README: all listed values are machine-learned estimates of what the stated method would give and should not be cited as calculations or measurements. Some random noise has been added.

Question: For Te occupying one Ge site at the interface of HfGe2 on Ge(001) (remark: an idealized interface), what is the best-site segregation energy (interface minus semiconductor interior) in surrogate r2SCAN? Answer: about -3.7 eV.
Question: For an extra N atom between lattice sites at the plane of contact between Be and Ge(110) (remark: an idealized interface), what is the interface segregation energy (referenced to the dopant inside the semiconductor, negative if the best interface site attracts it) in surrogate r2SCAN? Answer: -3.6 eV.
The table lists the surrogate r2SCAN interfacial segregation energy (energy at the preferred interface site, taking the semiconductor interior as zero) for the Li_i defect at the boundary between SiGe(001) and a film of Ti2In5 (remark: an idealized interface) as about -1.02 eV.
For reference, the surrogate r2SCAN interfacial segregation energy for the Te_Ge substitutional defect where Mo meets Ge(111) (remark: an idealized interface) is -2.3 eV.
With exchange and correlation described by surrogate r2SCAN, the best-site segregation energy for Ti at an interstitial site located at the Ge(001)/Y5Si3 (Mn5Si3 type) boundary (remark: an idealized interface) is about -2.9 eV.
For Ga substituting for Si at the plane of contact between HfSi (FeB type) and SiGe(001) (remark: an idealized interface), the segregation energy (energy change on moving the dopant from inside the semiconductor to its most stable interface site) expected from surrogate r2SCAN is about -0.4 eV.
The surrogate r2SCAN number for the energy of segregation (dopant at the optimal interface site minus dopant in the semiconductor) of one As atom in place of a host Si atom at the interface of Si(001) with an overlayer of K (remark: an idealized interface) is -1.5 eV.
Entry for S substituting for Si at the plane of contact between PdH and Si(111) (remark: an idealized interface): surrogate r2SCAN segregation energy per atom (most stable interface position minus a position inside the semiconductor) = about -1.46 eV.
Next is the Cu/Si(001) interface with a single Hf interstitial (remark: an idealized interface), where surrogate r2SCAN puts the segregation energy per dopant atom at -2.2 eV.
For the solute segregation energy (energy with the dopant at its preferred interface site less that with it in the semiconductor) for a single Li interstitial at the boundary between SiGe(110) and a film of Mo3Ge (A15) (remark: an idealized interface), the surrogate r2SCAN value is -0.7 eV.
Note on the Ir2Si/Si(110) heterointerface hosting an interstitial Zr atom (remark: an idealized interface): interfacial segregation energy with surrogate r2SCAN is -3.9 eV.
If surrogate r2SCAN is used for Ti at an interstitial site sitting between the TaPd2 film and the Ge(110) surface (remark: an idealized interface), the resulting segregation energy per dopant atom is about -2.4 eV.
